Neural-network predictions for possibly hypothetical materials (not simulated directly)

ML-r2SCAN+rVV10 predicts that monoclinic As4CdMgZn2 (P2_1) has an estimated Eg (direct) of 0.92 eV.

ML-r2SCAN+rVV10 gives the YPt3(100)/hexagonal Co(10-11) interface a work function difference (film minus the substrate) of 0.47 eV.